Surrogate-model predictions

With ML-predicted HSE06, we obtain for a titanium atom occupying an aluminum site beside phosphorus in place of one nitrogen atom in wurtzite AlN a fixed-charge binding energy for P_N(0) + Ti_Al(0) → P_N–Ti_Al(0) of 0.39 eV. With estimated HSE06, we obtain for Y occupying one Hf site directly beside the Mn-on-Hf substitution in ferroelectric orthorhombic HfO2 (remark: shallow levels aren't counted) a transition level below conduction band (-3/-4) of 1.01 eV. Calculations on one Au atom in place of a host Si atom with a single Si atom replacing C as its nearest neighbour in 4H-SiC with surrogate HSE06 (remark: shallow levels aren't counted) yield a charge transition level (+2/+1) below the conduction band minimum of 2.92 eV. Calculations on the C_O-Hf_Al pair in θ-Al2O3 with ML-HSE06 yield a binding energy with the Fermi level at the valence band's top of -2.08 eV. With ML-HSE06, we obtain for Ag on Ge's site next to Mg on Ge's site in rutile GeO2 (remark: shallow levels aren't counted) a transition level above valence band (-1/-2) of 1.5 eV. Calculations on interstitial Na beside Sb replacing a Si atom in silicon with ML-HSE06 (remark: shallow levels aren't counted) yield a +2/0 charge-state transition energy above the VBM of 0.98 eV. With surrogate HSE06, we obtain for the B_Ga substitutional defect next to a single Te atom replacing N in hexagonal GaN a binding energy evaluated at the conduction band's bottom of 1.21 eV. With estimated HSE06, we obtain for the C_As-Hf_In pair in CuAu-type InGaAs2 (an ordered alloy) a binding energy for E_F pinned at mid-gap of 0.37 eV.